Estimates from a network trained on simulations for real and hypothetical materials

According to ML-DFT-r2SCAN, In6 Nb1 Rb1 Se8 (#182) has a predicted band gap of 0.49 eV.